Values estimated by a neural network for materials that may not exist (not calculations).

1. ordered YIn1.5Ga1.5AgPt5 in P212121, no. 19: ML-DFT-r2SCAN plasma frequency 3.46 eV
2. Ba5LaTe6 in R-3c, no. 167: ML-r2SCAN+rVV10 plasma frequency 1.79 eV
3. Bi5Sc3 in C2/c, no. 15: ML-DFT-r2SCAN plasma frequency 3.21 eV
4. Zr3Ni4Sn3Pd2 in P4/mmm, no. 123: ML-DFT-r2SCAN plasma energy in r2SCAN 3.18 eV
5. Ta4Si in Cmmm, no. 65: ML-r2SCAN, from the Fermi surface mean plasma frequency 3.66 eV
6. Y2RhSi3 in Fmmm: ML-DFT-r2SCAN plasma frequency 2.51 eV
7. SmRhCa2 in P4/nmm: ML-DFT-r2SCAN plasma frequency 2.86 eV
8. Rb2Pd2NpSe4 in C2/m, no. 12: ML-r2SCAN+rVV10 plasma frequency 1.60 eV
9. Cs4Ge8Pt3Rh3 in C2, no. 5: ML-r2SCAN+rVV10 plasma frequency 2.31 eV
10. VMo3RuW in Cmmm: ML-DFT-r2SCAN plasma frequency 5.53 eV
11. CeCoSi3 in I4mm, no. 107: ML-DFT-r2SCAN plasma frequency 2.66 eV
12. PrNi2Te7As9Rh7 in I-4m2, no. 119: ML-DFT-r2SCAN plasma frequency 2.20 eV